## Sn (Fd-3m), dilute Cu solute
ML-r2SCAN meta-GGA results
dissolution energy from the elemental solute: 1.29 eV

## wolfram, dilute Cr solute
ML-r2SCAN meta-GGA results
dissolution energy from the elemental solute: 0.36 eV

## elemental antimony (R-3m), dilute Co solute
ML-r2SCAN+rVV10 results
dissolution energy from the elemental solute: 1.56 eV

## platinum, dilute Fe solute
ML-r2SCAN meta-GGA results
dissolution energy from the elemental solute: -1.36 eV